These calculated values have been blurred a little, so none is exact

Within approximate r2SCAN, N_i carrying total charge +1 in GeO2 (rutile) is found to have a migration barrier (in all three dimensions) of 1.08 eV.